Predictions of a model fitted to DFT for possibly hypothetical materials (not simulated directly):

Compound, Method, Remark, Result
"SnO2 (110) [P4_2/mnm] covered by PrNbO4 (22-1) [C2/c], lattice match 2", ML-r2SCAN+rVV10 with HSE06 band edges, 4f levels left out, ΔEv (PrNbO4 relative to SnO2) 0.14 eV
"Fm-3m LiF(100) on P2/c InNbO4(110), fit 2", ML-r2SCAN+rVV10 with HSE06 band edges, -, ΔEv (LiF relative to InNbO4) -2.11 eV
CuBS2 (101) [I-42d] covered by CaZnF4 (001) [I4_1/a], ML-r2SCAN+rVV10 with HSE06 band edges, -, ΔEv (CaZnF4 relative to CuBS2) -4.87 eV
Sr3Ti2O7 (001) [I4/mmm] covered by BaSiO3 (001) [P2_12_12_1], ML-r2SCAN+rVV10 with HSE06 band edges, -, ΔEv (BaSiO3 relative to Sr3Ti2O7) -1.51 eV
Al2O3 (0001) [R-3c] covered by SrS (100) [Fm-3m], ML-r2SCAN+rVV10 with HSE06 band edges, -, ΔEv (SrS relative to Al2O3) 2.31 eV
CeO2 (110) [Fm-3m] covered by Sn2S3 (001) [Pnma], ML-r2SCAN+rVV10 with HSE06 band edges, -, ΔEv (Sn2S3 relative to CeO2) 1.77 eV
AgAlSe2 (103) [I-42d] covered by InGaN2 (100) [Pmc2_1] [wurtzite (11-20)], ML-r2SCAN+rVV10 with HSE06 band edges, -, ΔEv (InGaN2 relative to AgAlSe2) -0.20 eV
InGaZnO4 (11-20) [R3m] covered by InSe (0001) [R3m], ML-r2SCAN+rVV10 with HSE06 band edges, -, ΔEv (InSe relative to InGaZnO4) 0.98 eV
I4/mmm Sr2ZnN2(001) on I-42d MgGeP2(100), ML-r2SCAN+rVV10 with HSE06 band edges, -, ΔEv (Sr2ZnN2 relative to MgGeP2) 0.34 eV
BaSnO3 (110) [Pm-3m] covered by MgBr2 (0001) [P-3m1], ML-r2SCAN+rVV10 with HSE06 band edges, -, ΔEv (MgBr2 relative to BaSnO3) -0.30 eV
RbLaO2 (10-14) [R-3m] covered by BaSnO3 (100) [Pm-3m], ML-r2SCAN+rVV10 with HSE06 band edges, -, ΔEv (BaSnO3 relative to RbLaO2) -0.35 eV
"Ia-3 Y2O3(110) on P-3m1 Mg3Sb2(0001), fit 2", ML-r2SCAN+rVV10 with HSE06 band edges, -, ΔEv (Y2O3 relative to Mg3Sb2) -4.05 eV
LiOH (001) [P4/nmm] covered by NaCl (100) [Fm-3m], ML-r2SCAN+rVV10 with HSE06 band edges, -, ΔEv (NaCl relative to LiOH) -0.47 eV
"SnSb2Te4 (0001) [R-3m] covered by Ag2SeO4 (011) [Fddd], lattice match 2", ML-r2SCAN+rVV10 with HSE06 band edges, -, ΔEv (Ag2SeO4 relative to SnSb2Te4) -1.33 eV
"R-3m NaInSe2(11-20) on I-42d AgInSe2(110), fit 2", ML-r2SCAN+rVV10 with HSE06 band edges, -, ΔEv (NaInSe2 relative to AgInSe2) -0.68 eV
Si (111) [Fd-3m] covered by Sb2Te3 (0001) [R-3m], ML-r2SCAN+rVV10 with HSE06 band edges, -, ΔEv (Sb2Te3 relative to Si) 0.37 eV